Machine-learning estimates, not calculations

[ML-DFT-HSE06] 2H-MoS2 in P63/mmc, Al on Mo's site next to Ti on Mo's site: pair binding energy (energy released on pairing) for Fermi level at the valence band maximum = 0.2 eV
[ML-predicted DFT-HSE06] HfO2 in Pca21, Mg on Hf's site next to interstitial Li: pair binding energy (energy released on pairing) for Mg(Hf)[+] + Li(i)[+] ⇌ (Mg(Hf)–Li(i))[2+] = 0.46 eV
[ML-predicted DFT-HSE06] alpha-Al2O3 in R-3c, interstitial K next to interstitial Na: pair binding energy (energy released on pairing) for K(i)[+] + Na(i)[−] ⇌ (K(i)–Na(i))[0] = 1.42 eV
[ML-DFT-HSE06] rhombohedral LaAlO3 in R-3c, interstitial Ni next to interstitial O: pair binding energy (energy released on pairing) for neutral pair from neutral constituents = 0.86 eV
[ML-DFT-HSE06] ZB gallium(III) arsenide, aluminum–silicon complex (Al(Ga)–Si(As)): pair binding energy (energy released on pairing) for Al(Ga)[0] + Si(As)[−] ⇌ (Al(Ga)–Si(As))[−] = -0.1 eV
[surrogate DFT-HSE06] ordered Hf0.5Zr0.5O2 in Pc, #7, hafnium–zirconium divacancy (V(Hf)–V(Zr)), ordered mixed crystal: pair binding energy (energy released on pairing) for V(Hf)[−] + V(Zr)[2−] ⇌ (V(Hf)–V(Zr))[3−] = 1.23 eV
[ML-predicted DFT-HSE06] beta-gallium(III) oxide in C2/m, #12, nitrogen–sodium complex (N(O)–Na(Ga)): pair binding energy (energy released on pairing) for Fermi level in the middle of the gap = 0.61 eV
[estimated DFT-HSE06] wurtzite aluminum nitride in P63mc, #186, arsenic–calcium complex (As(N)–Ca(Al)): pair binding energy (energy released on pairing) for As(N)[+] + Ca(Al)[0] ⇌ (As(N)–Ca(Al))[+] = 1.4 eV
[ML-DFT-HSE06] beta-silicon nitride, zinc–hydrogen complex (Zn(Si)–H(i)): pair binding energy (energy released on pairing) for Zn(Si)[2−] + H(i)[−] ⇌ (Zn(Si)–H(i))[3−] = -0.88 eV
[ML-predicted DFT-HSE06] 4H-silicon carbide in P63mc, #186, chlorine–copper complex (Cl(C)–Cu(Si)): pair binding energy (energy released on pairing) for neutral pair from neutral constituents = 6.72 eV
[ML-estimated DFT-HSE06] CuAu-I ordered In0.5Ga0.5As in P-4m2, #115, calcium–carbon complex (Ca(Ga)–C(i)), ordered mixed crystal: pair binding energy (energy released on pairing) for Fermi level in the middle of the gap = 0.9 eV
[ML-estimated DFT-HSE06] hafnium orthosilicate (HfSiO4) in I41/amd, #141, beryllium–molybdenum complex (Be(Si)–Mo(Hf)): pair binding energy (energy released on pairing) for neutral pair from neutral constituents = 4.78 eV
[ML-predicted DFT-HSE06] InGaZnO4 in P2/m, B on Zn's site next to Sn on Ga's site, an ordered alloy: pair binding energy (energy released on pairing) for B(Zn)[+] + Sn(Ga)[+] ⇌ (B(Zn)–Sn(Ga))[2+] = -0.2 eV
[ML-estimated DFT-HSE06] cubic Y2O3 in Ia-3, interstitial H next to interstitial Li: pair binding energy (energy released on pairing) for H(i)[−] + Li(i)[+] ⇌ (H(i)–Li(i))[0] = 0.47 eV
[ML-predicted DFT-HSE06] monoclinic zirconium dioxide, indium–zinc complex (In(Zr)–Zn(Zr)): pair binding energy (energy released on pairing) for In(Zr)[0] + Zn(Zr)[+] ⇌ (In(Zr)–Zn(Zr))[+] = 0.86 eV
[estimated DFT-HSE06] α-SnO in P4/nmm, In on Sn's site next to interstitial Li: pair binding energy (energy released on pairing) for In(Sn)[−] + Li(i)[+] ⇌ (In(Sn)–Li(i))[0] = 0.3 eV
[surrogate DFT-HSE06] diamond cubic silicon, antimony–manganese complex (Sb(Si)–Mn(i)): pair binding energy (energy released on pairing) for neutral pair from neutral constituents = 0.2 eV
[ML-DFT-HSE06] alpha-germanium, nitrogen–nickel complex (N(Ge)–Ni(i)): pair binding energy (energy released on pairing) for N(Ge)[−] + Ni(i)[0] ⇌ (N(Ge)–Ni(i))[−] = 0.79 eV
[surrogate DFT-HSE06] anatase (titania), beryllium–strontium complex (Be(Ti)–Sr(Ti)): pair binding energy (energy released on pairing) for Fermi level in the middle of the gap = 0.43 eV
[ML-predicted DFT-HSE06] cubic boron arsenide, nitrogen–silicon complex (N(As)–Si(As)): pair binding energy (energy released on pairing) for neutral pair from neutral constituents = 0.12 eV
[ML-estimated DFT-HSE06] low quartz (silicon dioxide), strontium–iron complex (Sr(Si)–Fe(i)): pair binding energy (energy released on pairing) for neutral pair from neutral constituents = 4.99 eV
[ML-DFT-HSE06] wurtzite zinc(II) oxide, silver–arsenic complex (Ag(Zn)–As(O)): pair binding energy (energy released on pairing) for Fermi level at the valence band maximum = 2.61 eV
[ML-estimated DFT-HSE06] c-indium(III) oxide, titanium–nitrogen complex (Ti(In)–N(i)): pair binding energy (energy released on pairing) for Ti(In)[+] + N(i)[+] ⇌ (Ti(In)–N(i))[2+] = 0.12 eV
[ML-DFT-HSE06] wurtzite GaN in P63mc, Hf on Ga's site next to interstitial N: pair binding energy (energy released on pairing) for Fermi level at the conduction band minimum = 1.47 eV